Surrogate-model predictions

cesium(111) [Im-3m] on SrSn(010) [Cmcm] was studied in ML-predicted r2SCAN+rVV10, where its separation work equals 0.24 J/m².

Within ML-predicted r2SCAN+rVV10, I4/mmm NbPd3(001) on Fd-3m YRh2(111) is found to have a separation work of 3.78 J/m².

Within ML-predicted r2SCAN+rVV10, magnesium(0001)/Ca-terminated orthorhombic perovskite-type calcium zirconate (010) (remark: this method failed a lab check: a work of adhesion's change between two substrates) is found to have an ideal work of separation (W_sep) of 0.93 J/m².

Pm-3m TmAu(110) on Pn-3m Cu2O(110) was studied in ML-predicted r2SCAN+rVV10 (remark: this method failed a lab check: work of separation), where its separation work equals 3.02 J/m².

cobalt digermanide (201) [Cmce] on zinc selenide (110) [F-43m] was studied in ML-predicted r2SCAN+rVV10 (remark: this method failed a lab check: work of separation), where its separation work equals 0.69 J/m².

Within ML-predicted r2SCAN+rVV10, Pd7Se4(010) [P2_12_12] on niobium ditelluride (10-1) [C2/m] is found to have a separation work of 0.87 J/m².

iron(100) [Im-3m] on strontium sulfide (100) [Fm-3m] was studied in ML-predicted r2SCAN+rVV10 (remark: this method failed a lab check: work of separation), where its separation work equals 0.86 J/m².

chromium(110)/silica(100) (rutile type) was studied in ML-predicted r2SCAN+rVV10 (remark: this method failed a lab check: a work of adhesion's change between two substrates), where its ideal work of separation (W_sep) equals 1.06 J/m².

LiGa(100) [Fd-3m] on Ti6O(0001) [P-31c] was studied in ML-predicted r2SCAN+rVV10, where its separation work equals 2.59 J/m².

Within ML-predicted r2SCAN+rVV10, LaMg2(100) [Fd-3m] on iron platinum (001) [P4/mmm] is found to have a separation work of 3.44 J/m².

Within ML-predicted r2SCAN+rVV10, HfW2(100) [Fd-3m] on nickel(111) [Fm-3m] is found to have a separation work of 4.63 J/m².

Within ML-predicted r2SCAN+rVV10, I222 Ag2BaSnSe4(010) on P-6m2 InSe(0001) is found to have a separation work of 0.22 J/m².

Within ML-predicted r2SCAN+rVV10, cesium auride (100) [Pm-3m] on silver cobalt oxide (10-10) [P6_3/mmc] is found to have a separation work of 0.83 J/m².

Within ML-predicted r2SCAN+rVV10, Cr3C(010) [Pnma] on molybdenum(110) [Im-3m] is found to have a separation work of 5.91 J/m².

Within ML-predicted r2SCAN+rVV10, ruthenium aluminide (110)/silicon carbide (110) (zinc blende type) (remark: this method failed its lab check) is found to have an ideal work of separation (W_sep) of 3.71 J/m².

Within ML-predicted r2SCAN+rVV10, hafnium diboride (10-11) [P6/mmm] on RbLaS2(10-14) [R-3m] (remark: this method failed a lab check: work of separation) is found to have a separation work of 1.33 J/m².

Within ML-predicted r2SCAN+rVV10, potassium(110)/anti-CdI2-type diniobium carbide (01−11) (remark: this method has passed no lab check, and failed one on pairs that react) is found to have an ideal work of separation (W_sep) of 0.9 J/m².

Within ML-predicted r2SCAN+rVV10, potassium hexafluorosilicate (110) [Fm-3m] on Ba3As2O8(01-12) [R-3m] is found to have a separation work of 0.78 J/m².

nickel subsulfide (01-12) [R32] on tungsten carbide (10-10) [P-6m2] was studied in ML-predicted r2SCAN+rVV10, where its separation work equals 3.4 J/m².

ZrRh3(100) [Pm-3m] on ZrW2(111) [Fd-3m] was studied in ML-predicted r2SCAN+rVV10, where its separation work equals 5.84 J/m².

Within ML-predicted r2SCAN+rVV10, Fm-3m VN(100) on P63/mmc Zn(0001) is found to have a separation work of 1.11 J/m².

Within ML-predicted r2SCAN+rVV10, Ti3O(10-10) [P-31c] on germanium difluoride (101) [P2_12_12_1] (remark: this method failed a lab check: work of separation) is found to have a separation work of 2.8 J/m².

Imm2 Cu2SnTe3(101) on P63/mmc Sc2O2S(0001) was studied in ML-predicted r2SCAN+rVV10 (remark: this method failed a lab check: work of separation), where its separation work equals 0.29 J/m².

thallium chloride (110) [Pm-3m] on lithium selenide (110) [Fm-3m] was studied in ML-predicted r2SCAN+rVV10, where its separation work equals 0.5 J/m².

osmium(10-10) [P6_3/mmc] on Ti6Ge5(010) [Ibam] was studied in ML-predicted r2SCAN+rVV10, where its separation work equals 4.8 J/m².

beryllium(0001) [P6_3/mmc] on SrMg2N2(0001) [P-3m1] was studied in ML-predicted r2SCAN+rVV10 (remark: this method failed a lab check: work of separation), where its separation work equals 1.16 J/m².

LiGa(111) [Fd-3m] on BaMg2P2(0001) [P-3m1] was studied in ML-predicted r2SCAN+rVV10 (remark: this method failed a lab check: work of separation), where its separation work equals 1.3 J/m².

BaNbO3(100) [Pm-3m] on copper(110) [Fm-3m] was studied in ML-predicted r2SCAN+rVV10, where its separation work equals 1.62 J/m².

barium triselenide (100) [P-42_1m] on CaAgAs(10-10) [P-62m] was studied in ML-predicted r2SCAN+rVV10, where its separation work equals 1.49 J/m².

Within ML-predicted r2SCAN+rVV10, Au(111) on RuSi(110) (caesium chloride structure) (remark: this method has passed no lab check, and failed one on pairs that react) is found to have an ideal work of separation (W_sep) of 2.43 J/m².

Within ML-predicted r2SCAN+rVV10, La3TaO7(110) [Cmcm] on Cu2CdSiSe4(010) [Pmn2_1] is found to have a separation work of 0.82 J/m².

Within ML-predicted r2SCAN+rVV10, Fddd TiGe2(111) on P63/mmc Ta3AlC2(0001) is found to have a separation work of 3.78 J/m².